Neural-network predictions for real and hypothetical materials (not first-principles results).

We ran an ML model of the study of adsorption in HSE06+D4 (starting from r2SCAN's structures) on the (100) face of orthorhombic Ca2CoTi (space group Amm2) and found that its HSE06-D4 adsorption energy of OH is -2.4 eV.
When the (110) face of tetragonal Sn2CuCoHf2 (space group P-4m2) is calculated with ML-RPBE, the adsorption energy of OH calculated with the RPBE functional is -1.8 eV.
We ran an ML model of the study of adsorption in HSE06 (starting from r2SCAN's structures) on the (11-20) face of rhombohedral CdCaTl4O8 (space group R3m) and found that its HSE06 adsorption energy of H is -1.6 eV.
We ran an ML model of the study of adsorption in HSE06+D4 (starting from r2SCAN's structures) on the (0001) face of rhombohedral Pt3GaIn2Mn4Ti2N3 (space group R-3m) and found that its HSE06-D4 adsorption energy of OH is 0.4 eV.
We ran ML-RPBE on the (100) face of monoclinic NpMg2Li3S6 (space group C2/m) and found that its adsorption energy of atomic hydrogen at the GGA-RPBE level is 0.2 eV.
We ran ML-RPBE on the (100) face of monoclinic Bi2MoO10Te2 (space group C2/c) and found that its adsorption energy of CH3 calculated with the RPBE functional is 1.4 eV.
We ran an ML model of the study of adsorption in HSE06 (starting from r2SCAN's structures) on the (100) face of monoclinic Gd2Ba2O5 (space group P2_1/c) and found that its HSE06 adsorption energy of O is 1.9 eV.
We ran an ML model of the study of adsorption in HSE06 (starting from r2SCAN's structures) on the (101) face of orthorhombic TaLa3O7 (space group Cmcm) and found that its adsorption energy E_ads of OH calculated with the HSE06 hybrid functional is 1.1 eV.
We ran ML-RPBE on the (110) face of cubic RhTiNi2 (space group Fm-3m) and found that its adsorption energy of atomic hydrogen at the GGA-RPBE level is -0.6 eV.
We ran an ML model of the study of adsorption in HSE06 (starting from r2SCAN's structures) on the (011) face of monoclinic NiTc3P4 (space group Pm) and found that its HSE06 adsorption energy of S is -1.1 eV.
We ran an ML model of the study of adsorption in HSE06 (starting from r2SCAN's structures) on the (110) surface of KPt3Si (space group P4mm) and found that its HSE06 adsorption energy of H is -0.9 eV.
When the (100) surface of Ta3Nb2V3Ge4N3 (space group C2/m) is calculated with ML-RPBE, the adsorption energy of atomic carbon at the GGA-RPBE level is 2.1 eV.